Surrogate-model predictions

Crystal & System & Functional & Remark & Result \\
\hline
α-Al2O3 & Sn on the Al sublattice in the first coordination shell of Ni substituting for Al & ML-predicted HSE06 & shallow levels aren't counted & energy of the -1/-2 transition above the valence band top 6.13 eV \\
wurtzite GaN & Lu at a Ga site paired with Zr in place of one Ga atom & estimated HSE06 & - & complex binding energy with E_F at mid-gap 0.06 eV \\
4H-SiC & nearest-neighbor pair of an oxygen interstitial and a Te_Si substitution & ML-estimated HSE06 & shallow levels aren't counted & 0/-2 ionization level above the VBM 3.03 eV \\
rutile SnO2 & nearest-neighbour pair of Ta substituting for Sn and the Li-on-Sn substitution & ML-estimated HSE06 & - & binding energy, neutral complex from neutral partners 3.07 eV \\